Estimated by a model fitted to DFT

ML-predicted hybrid DFT (HSE06) predicts that interstitial Be next to interstitial Ni in HfSiO4 (space group I41/amd) has a binding energy (positive if they attract) (Be_i(+2) + Ni_i(+3) → Be_i–Ni_i(+5)) of -1.99 eV. surrogate hybrid DFT (HSE06) gives a pair made of a S vacancy and the Co interstitial (V_{S}–Coᵢ) in zinc-blende ZnS (space group F4̄3m) a binding energy (positive if they attract) (between neutral defects) of 1.72 eV. ML-estimated hybrid DFT (HSE06) predicts that a pair made of Si substituting for Al and Sr substituting for Al (SiAl–SrAl) in 2H-AlN has a binding energy (positive if they attract) (between neutral defects) of 5.15 eV. surrogate DFT (r2SCAN) gives Sc migration by the vacancy mechanism in NiSi (space group Pnma) (orthorhombic, on Ni's site, paired with a vacancy of Ni) a migration barrier of 2.51 eV. estimated hybrid DFT (HSE06) gives N on O's site next to Sn on Zr's site in monoclinic ZrO2 (space group P21/c) a binding energy (positive if they attract) (N_O(+5) + Sn_Zr(0) → N_O–Sn_Zr(+5)) of 0.5 eV. estimated hybrid DFT (HSE06) gives P on O's site next to interstitial H in cubic Sc2O3 (space group Ia-3) a binding energy (positive if they attract) (between neutral defects) of 4.25 eV. ML-estimated DFT (r2SCAN) predicts that W hopping between interstitial positions in bixbyite In₂O₃ (q = +6) has a migration barrier of 1.78 eV. surrogate hybrid DFT (HSE06) predicts that a pair made of the Cl interstitial and the Fe interstitial (Clᵢ–Feᵢ) in diamond cubic Si (space group Fd3̄m) (remark: shallow levels aren't counted) has a transition level above valence band (+2/+1) of 0.14 eV. ML-hybrid DFT (HSE06) gives interstitial O next to interstitial O in diamond-cubic Ge (space group Fd-3m) a binding energy (positive if they attract) (between neutral defects) of 0.6 eV. ML-hybrid DFT (HSE06) gives a pair made of Si substituting for O and Sr substituting for Al (SiO–SrAl) in α-Al₂O₃ (space group R3̄c) (remark: shallow levels aren't counted) a transition level above valence band (-1/-2) of 5.05 eV. ML-hybrid DFT (HSE06) gives a pair made of the Cr interstitial and the O interstitial (Crᵢ–Oᵢ) in hexagonal GaN (remark: shallow levels aren't counted) a transition level above valence band (+3/+2) of 0.44 eV. ML-predicted hybrid DFT (HSE06) gives a pair made of In substituting for Hf and the N interstitial (In_{Hf}–Nᵢ) in monoclinic HfO₂ a binding energy (positive if they attract) (In_Hf(-1) + N_i(+1) → In_Hf–N_i(0)) of 0.59 eV. ML-hybrid DFT (HSE06) predicts that Zr migration by the vacancy mechanism in C (space group Fd-3m) (diamond-cubic, on C's site, paired with a vacancy of C, charge 0) has a migration barrier of 10.05 eV. ML-estimated hybrid DFT (HSE06) predicts that a pair made of Cl substituting for As and the K interstitial (Cl_{As}–Kᵢ) in cubic AlAs has a binding energy (positive if they attract) (Fermi level at the conduction band's bottom) of 0.48 eV. estimated hybrid DFT (HSE06) gives Be on Si's site next to interstitial C in alpha-quartz SiO2 (space group P3221) a binding energy (positive if they attract) (between neutral defects) of 6.23 eV. estimated hybrid DFT (HSE06) predicts that a pair made of Ga substituting for O and the vanadium interstitial in α-SnO (space group P4/nmm) has a binding energy (positive if they attract) (between neutral defects) of 1.43 eV. estimated hybrid DFT (HSE06) gives a pair made of Y substituting for Si and a N vacancy (YSi–VN) in beta-Si₃N₄ (remark: shallow levels aren't counted) a transition level above valence band (+2/0) of 1.26 eV. estimated hybrid DFT (HSE06) gives a pair made of N substituting for O and the Fe interstitial (N_{O}–Feᵢ) in rhombohedral perovskite LaAlO₃ a binding energy (positive if they attract) (between neutral defects) of 2.6 eV. ML-hybrid DFT (HSE06) predicts that Mo migration by the interstitial mechanism in GaSb (space group F-43m) (zinc-blende, charge 0) has a migration barrier of 0.94 eV. surrogate hybrid DFT (HSE06) predicts that As on O's site next to interstitial Cu in HfZrO4 (space group Pc) (an ordered alloy) has a binding energy (positive if they attract) (As_O(+1) + Cu_i(+1) → As_O–Cu_i(+2)) of 0.55 eV. surrogate hybrid DFT (HSE06) predicts that a pair made of Ag substituting for La and As substituting for La (AgLa–AsLa) in A-type La₂O₃ has a binding energy (positive if they attract) (Ag_La(-2) + As_La(-2) → Ag_La–As_La(-4)) of -0.02 eV. surrogate hybrid DFT (HSE06) gives a pair made of a C antisite on the Si site and Ru substituting for Si (CSi–RuSi) in 4H-SiC a binding energy (positive if they attract) (C_Si(0) + Ru_Si(0) → C_Si–Ru_Si(0)) of 0.32 eV. ML-DFT (r2SCAN) predicts that P hopping between interstitial positions in ordered crystalline InGaZnO₄ (q = +1) has a migration barrier of 1.11 eV. ML-hybrid DFT (HSE06) gives a pair made of C substituting for O and the Co interstitial (C_{O}–Coᵢ) in tetragonal rutile SnO₂ a binding energy (positive if they attract) (between neutral defects) of 2.11 eV. estimated hybrid DFT (HSE06) predicts that a pair made of C substituting for S and C substituting for S (CS–CS) in 2H-WS₂ has a binding energy (positive if they attract) (C_S(-1) + C_S(-1) → C_S–C_S(-2)) of 0.2 eV. ML-estimated hybrid DFT (HSE06) gives a pair made of Sc substituting for B and Si substituting for B (ScB–SiB) in c-BN a binding energy (positive if they attract) (Sc_B(0) + Si_B(+1) → Sc_B–Si_B(+1)) of -0.06 eV. estimated hybrid DFT (HSE06) predicts that a pair made of Al substituting for Ge and B substituting for Si (AlGe–BSi) in zinc-blende Si₀.₅Ge₀.₅ (atomically ordered alloy) has a binding energy (positive if they attract) (Fermi level at mid-gap) of -0.44 eV. ML-hybrid DFT (HSE06) gives a pair made of K substituting for In and Mg substituting for In (KIn–MgIn) in zinc-blende InP (space group F4̄3m) a binding energy (positive if they attract) (Fermi level at the conduction band's bottom) of -0.5 eV. ML-estimated hybrid DFT (HSE06) gives a pair made of C substituting for S and the F interstitial (C_{S}–Fᵢ) in 2H-MoS₂ (space group P6₃/mmc) (remark: shallow levels aren't counted) a transition level above valence band (-1/-2) of 1.31 eV. estimated hybrid DFT (HSE06) gives a pair made of Hf substituting for Ga and Hf substituting for Ga (HfGa–HfGa) in beta-Ga₂O₃ (space group C2/m) a binding energy (positive if they attract) (between neutral defects) of -0.32 eV. ML-estimated hybrid DFT (HSE06) gives a pair made of K substituting for Si and Se substituting for O (KSi–SeO) in sinoite (Si₂N₂O) (remark: shallow levels aren't counted) a transition level above valence band (+1/0) of 1.8 eV. ML-hybrid DFT (HSE06) predicts that a pair made of Cl substituting for As and Zr substituting for Ga (ClAs–ZrGa) in zinc-blende GaAs has a binding energy (positive if they attract) (Cl_As(+2) + Zr_Ga(+1) → Cl_As–Zr_Ga(+3)) of -0.47 eV.